Estimates for ideal, clean interfaces

formula, method, remark, work of separation [J/m²]
Pd(111) bonded to spinel-type ZnAl2O4(001), ML-estimated r²SCAN+rVV10, this method failed a lab check: a work of adhesion's change between two substrates, 1.1
Fe(110) bonded to CrB-type NbB(111), ML-estimated r²SCAN+rVV10, "this method has passed no lab check, and failed one on pairs that react", 4.5